Estimated by a model fitted to DFT

{"compound": "wurtzite GaN", "system": "Br at a site normally held by N paired with substitutional Y on the Ga site at nearest-neighbour distance", "method": "ML-HSE06", "neutral binding energy [eV]": 0.09}